Ti$_3$VP$_4$ [P3m1, trigonal] by ML-r2SCAN -> bulk resistivity × electron mean free path 27.7 ×10⁻¹⁶ Ω m²
MgNb$_2$Ir$_2$ [P4/mbm, tetragonal] by ML-r2SCAN -> bulk resistivity × electron mean free path 15.2 ×10⁻¹⁶ Ω m²
MgY$_2$TiCo$_4$ [I4/mmm, tetragonal] by ML-r2SCAN -> bulk resistivity × electron mean free path 23.2 ×10⁻¹⁶ Ω m²
Ca2Ir2Cu [Immm] by ML-r2SCAN -> bulk resistivity × electron mean free path 16.7 ×10⁻¹⁶ Ω m²
Nb$_{11}$Re [Immm, orthorhombic] by ML-r2SCAN -> bulk resistivity × electron mean free path 5.94 ×10⁻¹⁶ Ω m²
W$_3$CuN [Cmcm, orthorhombic] by ML-r2SCAN -> bulk resistivity × electron mean free path 16.0 ×10⁻¹⁶ Ω m²
Sr$_3$CuZn$_2$ [Cmmm, orthorhombic] by ML-r2SCAN -> bulk resistivity × electron mean free path 14.4 ×10⁻¹⁶ Ω m²
ordered LaPt$_2$Ga$_{0.5}$Al$_{0.5}$ [P$\bar{3}$m1, trigonal] by ML-r2SCAN -> bulk resistivity × electron mean free path 15.3 ×10⁻¹⁶ Ω m²
TmCa$_4$Zn$_2$ [Cmmm, orthorhombic] by ML-r2SCAN -> bulk resistivity × electron mean free path 21.3 ×10⁻¹⁶ Ω m²
Ti$_3$Ru$_4$Al [Pmmm, orthorhombic] by ML-r2SCAN -> bulk resistivity × electron mean free path 15.7 ×10⁻¹⁶ Ω m²
Ta$_3$TiVSe$_{10}$ [Ama2, orthorhombic] by ML-r2SCAN+rVV10 -> bulk resistivity × electron mean free path 71 ×10⁻¹⁶ Ω m²
Sr$_2$Pd$_4$Bi$_3$ [Cmce, orthorhombic] by ML-r2SCAN -> bulk resistivity × electron mean free path 25.7 ×10⁻¹⁶ Ω m²